{"compound": "SbOF3", "space_group": "P-421m, tetragonal", "method": "ML-r2SCAN+rVV10", "mean electron effective mass [electron masses]": 0.58}
{"compound": "LaGd3Sn2S8O2", "space_group": "R3", "method": "ML-r2SCAN+rVV10", "mean electron effective mass [electron masses]": 1.02}
{"compound": "Ga2BeP6CN14", "space_group": "P21, monoclinic", "method": "ML-r²SCAN", "mean electron effective mass [electron masses]": 1.57}
{"compound": "Sn3CuRb6F20", "space_group": "Pmn21, orthorhombic", "method": "ML-r²SCAN", "mean electron effective mass [electron masses]": 17.6}
{"compound": "TiP2O7", "space_group": "Pa-3", "method": "ML-r²SCAN", "mean electron effective mass [electron masses]": 2.01}
{"compound": "Y2SiO4Se", "space_group": "Pbcm, orthorhombic", "method": "ML-r²SCAN", "mean electron effective mass [electron masses]": 1.49}
{"compound": "ScNaSi2Te6", "space_group": "C2/c, monoclinic", "method": "ML-r²SCAN", "mean electron effective mass [electron masses]": 0.84}
{"compound": "Ru2CaBa3O9", "space_group": "P-3m1, trigonal", "method": "ML-r²SCAN", "mean electron effective mass [electron masses]": 2.13}
{"compound": "Ra2N2O7", "space_group": "C2/m", "method": "ML-r2SCAN+rVV10, without spin-orbit coupling, over all directions", "mean electron effective mass [electron masses]": 2.35}
{"compound": "NbUO4", "space_group": "C2/c, monoclinic", "method": "ML-r²SCAN", "mean electron effective mass [electron masses]": 1.93}
{"compound": "RhInS2", "space_group": "I422", "method": "ML-r²SCAN", "mean electron effective mass [electron masses]": 0.59}
{"compound": "Pb2AgInTlNaF12", "space_group": "P42nm, tetragonal", "method": "ML-r²SCAN", "mean electron effective mass [electron masses]": 2.03}